Machine-learning estimates for possibly hypothetical materials:

According to ML-r2SCAN meta-GGA, NbGeAu (P-6m2) has a free-carrier plasma frequency of 1.83 eV. At the ML-r2SCAN meta-GGA level, CaLaZr<sub>6</sub>Zn<sub>3</sub>Ag<sub>8</sub> (P6/m) shows a free-carrier plasma frequency of 2.30 eV. According to ML-r²SCAN+rVV10, Y<sub>4</sub>KInSe<sub>2</sub> (P2/m) has a free-carrier plasma frequency of 2.34 eV. At the ML-r2SCAN meta-GGA level, Nb<sub>7</sub>Ru<sub>6</sub>B<sub>8</sub> (Immm) shows a free-carrier plasma frequency of 2.78 eV. At the ML-r2SCAN meta-GGA level, Sc6Pd2Si (P-62m) shows a free-carrier plasma frequency of 2.14 eV. At the ML-r2SCAN meta-GGA level, Sc<sub>9</sub>Zn<sub>3</sub>In<sub>6</sub>GaAg<sub>3</sub> (I4mm) shows a free-carrier plasma frequency of 2.59 eV. According to ML-r²SCAN, from the Fermi surface, Th<sub>3</sub>Au<sub>4</sub>Si<sub>4</sub> (Immm) has an average plasma frequency of 2.55 eV. According to ML-r2SCAN meta-GGA, Zn<sub>21</sub>Co<sub>7</sub>BMoAu<sub>7</sub> (P4/mmm) has a free-carrier plasma frequency of 3.24 eV.